Estimates, from a fitted model

Columns: ML-estimated volume per atom [Å³]; ML-estimated linear thermal expansivity [10⁻⁶/K]; ML-estimated characteristic Debye temperature [K]
NaFeAl2, 17.3, 20.4, 384
monoclinic SrTiSi₂O₇ (P2₁/c), 12.6, 5.7, 543
F₆IP, 17.2, 31.0, 164
Ba2OsS6Zn, 23, 14.2, 235
CsScP₂O₇, 15.2, 7.8, 443
Li₄BH₁₀O₃, 8.1, 29.3, 505
Sr₅Gd₈Mn₄O₂₁, 14.2, 11.2, 371
FeInS₇Y₃, 21, 10.6, 297